Machine-learning estimates, not calculations

Pm-3m TmAu(111) on Fddd SrN6(113); surrogate r2SCAN+rVV10 (remark: this method failed a lab check: work of separation); work of interfacial separation 1.29 J/m^2
film of P6<sub>3</sub>/mmc Hf (10-10) on Im-3m Cs (100); surrogate r2SCAN+rVV10; work of interfacial separation 0.84 J/m^2
film of P6<sub>3</sub>/mmc PtSn (10-10) on Pm-3m KMgH<sub>3</sub> (110); surrogate r2SCAN+rVV10 (remark: this method failed a lab check: work of separation); work of interfacial separation 0.86 J/m^2
film of Fm-3m BaF<sub>2</sub> (111) on P4<sub>2</sub>/mnm FeGa<sub>3</sub> (111); surrogate r2SCAN+rVV10; work of interfacial separation 0.56 J/m^2
film of P6<sub>3</sub>/mcm Hf<sub>5</sub>Si<sub>3</sub> (10-10) on Pnma CaTiO<sub>3</sub> (100); surrogate r2SCAN+rVV10 (remark: this method failed a lab check: work of separation); work of interfacial separation 2.67 J/m^2
Pt<sub>3</sub>Sn (111)/Sn-terminated SrSnO<sub>3</sub> (010) interface; surrogate r2SCAN+rVV10 (remark: this method failed a lab check: a work of adhesion's change between two substrates); work of separation (WoS) 1.71 J/m^2
film of Pmc2<sub>1</sub> AlInN<sub>2</sub> (010) [wurtzite (10-10)] on Cmc2<sub>1</sub> Bi<sub>2</sub>GeO<sub>5</sub> (100); surrogate r2SCAN+rVV10; work of interfacial separation 1.49 J/m^2
film of P6<sub>3</sub>/mmc Mg (10-11) on I-42d SiO<sub>2</sub> (101); surrogate r2SCAN+rVV10 (remark: this method failed a lab check: work of separation); work of interfacial separation 2.18 J/m^2
film of Pm-3m TbMg (100) on P6/mmm LaGa<sub>2</sub> (0001); surrogate r2SCAN+rVV10; work of interfacial separation 2.47 J/m^2
P2/c ScTaO4(110) on I41/a CaMoO4(001); surrogate r2SCAN+rVV10; work of interfacial separation 1.27 J/m^2
film of Pm-3m YZn (110) on P4<sub>1</sub>32 Mo<sub>3</sub>Al<sub>2</sub>C (110); surrogate r2SCAN+rVV10; work of interfacial separation 3.53 J/m^2
Fm-3m Al(100) on Pm-3n V3Ge(110); surrogate r2SCAN+rVV10; work of interfacial separation 4.25 J/m^2